A fitted model's guesses for materials that may not exist (not first-principles results):

Task: estimate the ML-r²SCAN+U result for SrCdP₃W₂O₁₄ in Pnma, #62.
Answer: estimated band-gap energy 1.32 eV

Task: estimate the ML-DD-RSH-CAM result for Cu vacancy in BiCuCdS3 in P212121 (remark: further charges may be stable).
Answer: transition level ε(1-/0) measured from the VBM 0.11 eV

Q: What does an ML model of a dielectric-dependent hybrid + SOC give for BaSn0.25Ti0.75O3/SrTiO3 on La0.5Bi0.5ScO3(001) (remark: this method failed a lab check)?
A: The E_c(SrTiO₃) - E_c(BaSn₀.₂₅Ti₀.₇₅O₃) is 0.14 eV.

Q: What does ML-r²SCAN+rVV10 give for amorphous silicon aluminum oxynitride (Al/(Si+Al) = 0.19, N/(N+O) = 0.63) (remark: a learned potential made the glass)?
A: The elastic modulus (E) is 195 GPa.

Task: estimate the ML-r2SCAN result for the (150) surface of Ca2Au4Al3 in Cmce.
Answer: workfunction 3.74 eV

Q: What does ML-r2SCAN give for the (10-17) surface of NaTbSe2 in R-3m (from the bulk band edges) (remark: 4f levels left out)?
A: The ionization potential (IP) is 5.15 eV.

Task: estimate the ML-r²SCAN+rVV10 result for CdRb₂Cs₂As₂ in R3̄m, #166 (remark: without LO-TO splitting).
Answer: highest Γ-point phonon frequency 244 cm^-1

Task: estimate the ML-r2SCAN result for Li6Ta3Zn8Ga2W in R-3m.
Answer: E_form -0.10 eV/atom

Q: What does ML-r2SCAN give for Cu₁₇Y₂ in P312, #149?
A: The estimated band-gap energy is 0.00 eV.

Task: estimate the ML-r²SCAN+D4 result for ZrC₇O₁₆ in P3m1, #156.
Answer: E_form -1.62 eV/atom

Q: What does ML-r2SCAN give for ReMn₄B in P4/mcc, #124?
A: The bulk modulus is 147 GPa.

Task: estimate the ML-r2SCAN result for Zn as a dilute alloying solute in wolfram in Pm3̄n, #223.
Answer: enthalpy of solution from the pure element 0.99 eV

Q: What does ML-r2SCAN give for CuZnGeI4 in Cmcm?
A: The average linear thermal expansivity at T = 300 K is 24.5 10⁻⁶/K.

Task: estimate the ML-r2SCAN result for AuCaSc₃ in Pm3̄m, #221.
Answer: plasma frequency 2.13 eV

Q: What does ML-r2SCAN give for the Bi_Li–Li_Bi double antisite in BiLi₅O in P4/nmm, #129 (charge: 0)?
A: The total energy change on exchanging the positions of two nearby atoms is 4.48 eV.

Task: estimate the ML-r²SCAN with HSE06 band edges result for Rh_{Mg} in 1:2 ordered perovskite barium magnesium niobium oxide (remark: further charges may be stable).
Answer: transition level ε(0/1+) measured from the VBM 2.99 eV

Q: What does ML-r2SCAN give for a-Hf₀.₆Mg₀.₃₂Si₀.₀₈O₁.₆₈ (remark: a learned potential made the glass)?
A: The total dielectric constant (electronic + ionic) is 15.5.

Q: What does ML-r²SCAN+rVV10 with HSE06 band edges give for a Nb (110) (Im3̄m) contact on Y₂SiO₅ (201̄) (C2/c) (remark: this method failed a lab check)?
A: The n-type SBH is 1.82 eV.

Q: What does ML-r2SCAN give for Cu₃HfSi₂ in C2/m, #12?
A: The E_form is -0.34 eV/atom.

Task: estimate the ML-r²SCAN with hybrid band edges result for amorphous Sc₀.₉Al₀.₁O₁.₅ on a SiGe₃ substrate (remark: a learned potential made the glass; this method failed a lab check).
Answer: E_c(Sc₀.₉Al₀.₁O₁.₅) - E_c(SiGe₃) 2.40 eV

Task: estimate the ML-r2SCAN result for Zr3AlC4 in Pm-3m.
Answer: modulus of rigidity (G) 135 GPa

Task: estimate the ML-r²SCAN+rVV10 result for amorphous Zr52Cr39Al9 oxide (remark: a learned potential made the glass).
Answer: gravimetric density 4.86 g/cc

Task: estimate the ML-r2SCAN result for Ge₃Al₂ in R3̄m, #166.
Answer: electron-phonon resistivity at 300 K 23.5 μΩ-cm

Q: What does ML-r²SCAN+rVV10 with HSE06 band edges give for monolayer ZrSe₂ on a PdBi₂ electrode (remark: this method failed a lab check)?
A: The n-type SBH is 0.22 eV.